{"compound": "Ta3W2Os", "space_group": "Cmmm", "method": "ML-r²SCAN", "bulk resistivity × electron mean free path [×10⁻¹⁶ Ω m²]": 12.2}
{"compound": "Sc4MgCu2Ge", "space_group": "R-3m", "method": "ML-r²SCAN", "bulk resistivity × electron mean free path [×10⁻¹⁶ Ω m²]": 19.4}
{"compound": "ZrCoSi2Sn3Ge2", "space_group": "I4/mmm", "method": "ML-r²SCAN", "bulk resistivity × electron mean free path [×10⁻¹⁶ Ω m²]": 19.9}
{"compound": "Sc5As4S", "space_group": "Immm", "method": "ML-r2SCAN+rVV10", "bulk resistivity × electron mean free path [×10⁻¹⁶ Ω m²]": 28.8}
{"compound": "YZr3V8", "space_group": "R3m", "method": "ML-r²SCAN", "bulk resistivity × electron mean free path [×10⁻¹⁶ Ω m²]": 16.4}
{"compound": "HfIrPdAl", "space_group": "F-43m", "method": "ML-r²SCAN", "bulk resistivity × electron mean free path [×10⁻¹⁶ Ω m²]": 11.8}
{"compound": "MnAg4Au15", "space_group": "P4/mmm", "method": "ML-r²SCAN", "bulk resistivity × electron mean free path [×10⁻¹⁶ Ω m²]": 11.8}
{"compound": "Rb3InGa3", "space_group": "C2/m", "method": "ML-r²SCAN", "bulk resistivity × electron mean free path [×10⁻¹⁶ Ω m²]": 56.2}
{"compound": "Y4Fe9Ge5", "space_group": "R-3m", "method": "ML-r²SCAN", "bulk resistivity × electron mean free path [×10⁻¹⁶ Ω m²]": 35.8}
{"compound": "Ba2Mg6Si3", "space_group": "P-62m", "method": "ML-r²SCAN", "bulk resistivity × electron mean free path [×10⁻¹⁶ Ω m²]": 41.6}
{"compound": "AuTaS2", "space_group": "Pmm2", "method": "ML-r²SCAN", "bulk resistivity × electron mean free path [×10⁻¹⁶ Ω m²]": 124}
{"compound": "Ca2MgZn5", "space_group": "Cmcm", "method": "ML-r²SCAN", "bulk resistivity × electron mean free path [×10⁻¹⁶ Ω m²]": 15.6}
{"compound": "Mg2Cu2Al3", "space_group": "Cmcm", "method": "ML-r²SCAN", "bulk resistivity × electron mean free path [×10⁻¹⁶ Ω m²]": 13.2}
{"compound": "Mn2GeSe", "space_group": "Pmmn", "method": "ML-r²SCAN", "bulk resistivity × electron mean free path [×10⁻¹⁶ Ω m²]": 25.9}
{"compound": "Ca2Pd4GeSi3", "space_group": "P-4m2", "method": "ML-r²SCAN", "bulk resistivity × electron mean free path [×10⁻¹⁶ Ω m²]": 12.4}
{"compound": "La15AlZn2Ir9", "space_group": "P4mm", "method": "ML-r²SCAN", "bulk resistivity × electron mean free path [×10⁻¹⁶ Ω m²]": 33.9}
{"compound": "TiTaVIr", "space_group": "Pmm2", "method": "ML-r²SCAN", "bulk resistivity × electron mean free path [×10⁻¹⁶ Ω m²]": 14.0}
{"compound": "BaRhP", "space_group": "P213", "method": "ML-r2SCAN+rVV10", "bulk resistivity × electron mean free path [×10⁻¹⁶ Ω m²]": 43.4}
{"compound": "Mg6Zn2Al", "space_group": "P-62m", "method": "ML-r²SCAN", "bulk resistivity × electron mean free path [×10⁻¹⁶ Ω m²]": 12.5}
{"compound": "Sc4Mn2PdGa", "space_group": "R-3m", "method": "ML-r²SCAN", "bulk resistivity × electron mean free path [×10⁻¹⁶ Ω m²]": 14.7}
{"compound": "AlZn4Ga2Rh", "space_group": "Pmmm", "method": "ML-r²SCAN", "bulk resistivity × electron mean free path [×10⁻¹⁶ Ω m²]": 14.0}
{"compound": "Rh2CoAl3", "space_group": "P4/mmm", "method": "ML-r²SCAN", "bulk resistivity × electron mean free path [×10⁻¹⁶ Ω m²]": 20.3}
{"compound": "Sr6LaPd17", "space_group": "R3m", "method": "ML-r²SCAN", "bulk resistivity × electron mean free path [×10⁻¹⁶ Ω m²]": 25.3}
{"compound": "La3PdPt", "space_group": "C2/m", "method": "ML-r²SCAN", "bulk resistivity × electron mean free path [×10⁻¹⁶ Ω m²]": 26.6}